At the ML-DFT-r2SCAN level, W3Tl/HfSiO4 (remark: a learned potential made the glass) shows a work per unit area to separate the interface without relaxation of 0.50 J m⁻².

According to ML-DFT-r2SCAN, largely disordered TiTl/ZrO2 (remark: a learned potential made the glass) has a work per unit area to separate the interface without relaxation of 2.38 J m⁻².